compound; symmetry; method; remark; result
Sr4AlZn4In3Ni12; P1; ML-LDA; -; net spin moment 0.000 μ_B/atom
BiTeF; P6_3mc; ML-r2SCAN+rVV10 shifted to the HSE06 gap; -; refractive index n (λ = 589 nm) 3.75
Hf3Sc19Mn2In; Amm2; ML-r2SCAN; -; resistivity–mean free path product along the worst axis 71 ×10⁻¹⁶ Ω m²
sodium beryllate; Cmc2_1; ML-r2SCAN+U; -; max. piezo charge constant d (shear mode) 11.3 pC/N
K2MnCl2F2; I4/mmm; ML-r2SCAN+U shifted to the HSE06 gap; -; ideal solar cell efficiency η (thickness L = 0.5 μm, direct absorption) 0.0 %
ScMo2Pd9; P4/mmm; ML-r2SCAN; -; σ_abs/V for a small spherical nanoparticle in water at λ = 400–700 nm 9.02 μm²/μm³
a-Mg55.6O22.2N22.2; -; ML-r2SCAN+rVV10; a learned potential made the glass; mean coordination of the cations 4.35
SrAlNiSn2; P4/nmm; ML-r2SCAN; -; formation energy with SOC -0.44 eV per atom
Ba5N3; C2/m; ML-r2SCAN+rVV10; -; net spin moment 0.059 μ_B/atom
Co3SnGe2; C2; ML-r2SCAN; -; σ_abs/V for a small spherical nanoparticle in water at λ = 700–1350 nm 4.26 μm²/μm³
La4CoGe3; Pmm2; ML-r2SCAN; -; product of electrical resistivity ρ and carrier mean free path λ 41.3 ×10⁻¹⁶ Ω m²
Lu4Cr3Pb6O23; P-1; ML-r2SCAN+rVV10; -; transverse wave speed c_T 2.53 km/s
a-Sn-Al-W-Ti-O (cation ratio Sn:Al:W:Ti = 40:30:18:12); -; ML-r2SCAN with HSE06's shift; "a learned potential made the glass; this method failed a lab check"; n(633 nm) 1.970
Sc6Ti3Co14Si8B18; Cmmm; ML-r2SCAN; -; intensity reflection coefficient at 650 nm 51.2 %
MgNiCl4; P-31m; ML-r2SCAN+U+rVV10; -; bulk/shear modulus ratio 1.72
iron carbide; Cmcm; ML-r2SCAN; -; smallest principal Drude plasma energy ħω_p 4.00 eV
La4Rh3Ag; R-3m; ML-r2SCAN; -; Debye temperature (Θ_D) 154 K
Li2Ga2SiS6; Cc; ML-r2SCAN; -; square of the largest thickness-shear coupling factor k 1.7 %
Ti2CoMn2CuAl2; P-4m2; ML-r2SCAN; -; product of electrical resistivity ρ and carrier mean free path λ 27.7 ×10⁻¹⁶ Ω m²
Nb12Ga3Sn; Pmmm; ML-r2SCAN; -; reflectivity at the dip wavelength 53.8 %
Cr2Co3N; P-6m2; ML-r2SCAN; -; abs((N_↑ − N_↓)/(N_↑ + N_↓)) at E_F 18.3 %
W2RuB2; Cmmm; ML-r2SCAN; -; elastic modulus 446 GPa
Zr3PdAl3Si2; P-62m; ML-r2SCAN; -; ħω of the lowest plasmon 17.3 eV
Ba2Ag2NiO2S2; P2/m; ML-r2SCAN; -; predicted direct band gap deformation potential ∂E_g,dir/∂ln V -0.93 eV
Ca3Sr3As4P2; P-62m; ML-HSE06; -; index of refraction 2.66
TiNb4V; P-1; ML-r2SCAN; -; C44 29.3 GPa
KNaSnF6; Pnma; ML-r2SCAN + SOC; -; spin-splitting coefficient α_CB 0.0000 eV Å
Co2Si3O8; Pmn2_1; ML-r2SCAN+U; -; F_vib(50 K) 91.6 meV/atom
TaN(10-10) [P-62m]/Bi2Te2Se(0001) [R-3m] Schottky contact; -; ML-r2SCAN+rVV10 with HSE06 band edges; this method failed a lab check; Φ_Bp 0.95 eV
Nb4GeC2Au; P-42m; ML-r2SCAN; -; minimum plasma frequency 2.62 eV
La3ScAl2Zn4; P2/m; ML-r2SCAN; -; transverse wave speed c_T 2.30 km/s
ZrH2(112) [I4/mmm]/BaWO4(001) [I4_1/a] Schottky contact; -; ML-r2SCAN+rVV10 with HSE06 band edges; this method failed a lab check; Φ_Bp 5.23 eV